According to ML-r²SCAN, S₄SbY (space group #15) has a direction-averaged coefficient of linear thermal expansion (CLTE) at room temperature of 15.5 ×10⁻⁶ K⁻¹.

According to ML-r²SCAN with HSE06 band edges, the V(Fe) defect in Ag₂FeGaO₄ (space group #146) (remark: further charges may be stable) has a donor level (+1/0) above Ev of 0.84 eV.

At the ML-r²SCAN level, BaSnV2O8 (space group P-3) shows a shear elastic modulus of 27.1 GPa.

At the ML-r²SCAN level, GaInLa₂S₉Tl₂ (space group #6) shows a valence-band hole effective mass of 1.46 m₀.

At the ML-r²SCAN+rVV10 level, amorphous (In₂O₃)₀.₃₂₈(Ga₂O₃)₀.₃₁₁(SnO₂)₀.₃₆₁ (remark: a learned potential made the glass) shows a mass density ρm of 6.29 g/cc.

According to ML-r²SCAN+U, with HSE06's ε∞, BMn₅O₁₈Si₄Y (space group #143) has a static εr of 10.4.

At the ML-HSE06 level, CaMnO₆WZn (space group #216) shows an electronic part of the relative permittivity (εel) of 4.51.

At the ML-r²SCAN with HSE06's shift level, amorphous Si₁₉Sb₃₇P₄₄ (remark: a learned potential made the glass; this method failed a lab check) shows an estimated E_Tauc of 0.58 eV.